Q: What does ML-DFT-r2SCAN give for the (131) surface of Dy4Zn8In3Pt4 (Cmmm)?
A: The workfunction is 3.92 eV.

Task: estimate the ML-DFT-r2SCAN result for cesium molybdenum oxide (Cs2MoO4) (C2/m, No. 12).
Answer: me* 3.0 m_0

Task: estimate the ML-DFT-r2SCAN result for zirconium tin fluoride (ZrSn2F8) (C2/m, No. 12).
Answer: bulk modulus B 20.6 GPa

Q: What does ML-DFT-r2SCAN give for intermetallic Ba5Mg10Ag6Pt4 (Cm, No. 8)?
A: The ΔHf is -0.43 eV atom⁻¹.

Q: What does ML-DFT-r2SCAN give for the (001) face of strontium platinum selenide (Sr2Pt2Se) (Immm, No. 71)?
A: The γ_surf is 0.60 J m-2.

Q: What does ML-r²SCAN with HSE06 band edges give for Zr on Ho's site in SmHo7CoCu7O16 (Pnma) (in the growth that favours it most) (remark: further charges may be stable)?
A: The formation energy with the Fermi level at midgap is 1.21 eV.

Q: What does ML-DFT-r2SCAN give for the (101) face of lithium gold oxide (Li3AuO3) (P4_2/mnm, No. 136)?
A: The IP is 4.85 eV.

Q: What does ML-DFT-r2SCAN give for intermetallic Pm6CdIn5 (P-6m2, No. 187) (remark: 4f levels left out)?
A: The predicted band gap Eg is 0.00 eV.

Task: estimate the ML-r²SCAN+rVV10 with HSE06 band edges result for B1 KI(110) on top of tetragonal CuGaTe2(110).
Answer: VBM of the film relative to the substrate -2.17 eV

Q: What does ML-r²SCAN+rVV10 give for barium iodide (BaI2) (C2/m, No. 12) (remark: without LO-TO splitting)?
A: The ω_max(Γ) is 116 cm^-1.

Task: estimate the ML-DFT-HSE06 result for RbLiHgSe2 (I-4m2).
Answer: optical dielectric constant 5.59

Task: estimate the ML model of the study of adsorption in HSE06 (starting from r²SCAN's structures) result for intermetallic La4PdAg3(010) surface (Pmm2, No. 25).
Answer: adsorption energy E_ads of OH calculated with the HSE06 hybrid functional -2.12 eV

Task: estimate the ML-DFT-r2SCAN result for silver gold selenide (AgAuSe4) (P2/m, No. 10) (remark: without LO-TO splitting).
Answer: ω_max(Γ) 241 cm^-1

Task: estimate the ML-r²SCAN with hybrid band edges result for a film of a-Hf0.9Sc0.1O1.95 on GaAs (remark: a learned potential made the glass; this method failed a lab check).
Answer: CBM of the insulator relative to the semiconductor 2.08 eV

Task: estimate the ML-DFT-r2SCAN result for the AlGaSb2(001)–VSn2 interface.
Answer: interfacial energy γ 0.77 J m-2

Task: estimate the ML-r²SCAN with HSE06 band edges result for Cd vacancy in CdAs2 (P43212) (in the growth that favours it most) (remark: further charges may be stable).
Answer: formation energy with the Fermi level at midgap 1.57 eV